Properties predicted by machine learning for real and hypothetical materials.

Crystal, Symmetry, System, Functional, Remark, Result
ordered BeZn3Te0.8Se0.8S2.4, #2, (1 -1 0) surface, ML-r2SCAN, -, ionization energy 5.9 eV
Cmcm ScGe(001) on Pnma Sb2Se3(101), -, -, ML-r2SCAN+rVV10 with HSE06 band edges, this method failed a lab check, electron barrier 0.3 eV
Nb3HfC4 (niobium hafnium carbide), #186, -, ML-r2SCAN, -, phonon-limited resistivity at 300 K 56 μΩ cm
Pd5FeSb, P4/mmm, -, ML-r2SCAN, -, bulk modulus 158 GPa
RbNa8Ag4, I4/mmm, -, ML-r2SCAN, -, bulk modulus 15 GPa
Lu4Hf3O12 (lutetium hafnium oxide), #2, -, ML-PBE0, -, static permittivity 18
Fr6Li3Co2BiF18, #163, -, ML-r2SCAN+U and HSE06, -, electronic permittivity 2.4
Nb8CN4, P-4m2, -, ML-r2SCAN, -, shear modulus 130 GPa
film of a-Ti0.8Hf0.2O2 on single-layer MoSe2, -, -, ML-r2SCAN with hybrid band edges, a learned potential made the glass; this method failed a lab check, electron barrier 0.2 eV
Y6CdTcSi8O28, #1, -, ML-r2SCAN, -, bulk modulus 118 GPa
Zn2S3 (zinc sulfide), #31, -, ML-r2SCAN+rVV10, -, bulk modulus 62 GPa
FeGeSi30, #1, interstitial Al atom, "an ML model of the study of a defect (r2SCAN, against HSE06's band edges)", further charges may be stable, "defect's formation energy in mid-gap, under the growth that favours it 2.2 eV"